| Crystal | Method | Remark | Ec − EF at the interface [eV] |
|---|---|---|---|
| ML MoS2 supported on Hf(10-10) | ML-r2SCAN+rVV10 with HSE06 band edges | this method failed a lab check | 0.98 |
| ML MoSi2N4 supported on TiC(100) | ML-r2SCAN+rVV10 with HSE06 band edges | this method failed a lab check | 0.77 |
| monolayer ZrS3 on Os(10-10) | ML-r2SCAN+rVV10 with HSE06 band edges | this method failed a lab check | 0.19 |
| monolayer GaS on ZrN(100) | ML-r2SCAN+rVV10 with HSE06 band edges | this method failed a lab check | 0.43 |
| ML ZrS2 supported on Ni(111) | ML-r2SCAN+rVV10 with HSE06 band edges | this method failed a lab check | 0.47 |
| ML SnO supported on Ta(110) | ML-r2SCAN+rVV10 with HSE06 band edges | this method failed a lab check | 1.60 |
| monolayer PtS2 on Ru(10-11) | ML-r2SCAN+rVV10 with HSE06 band edges | this method failed a lab check | 1.42 |
| monolayer PdSe2 on NbN(100) | ML-r2SCAN+rVV10 with HSE06 band edges | this method failed a lab check | 0.85 |